Estimates, from a fitted model

# ML-estimated band gap [electronvolts]; ML-estimated characteristic Debye temperature [K]
KTa3Te2S12, 1.60 200
Bi2Se2.47Te0.53, 0.28 180
Cr5Sr5O14, 0.95 510
La1.88Sc0.12S3, 2.52 300
Ni(KO3)2·2H2O, 2.21 310
CuH2S2, 2.29 290
Y0.92Gd0.08AgSe2, 1.85 220
LaGeF7, 8.63 320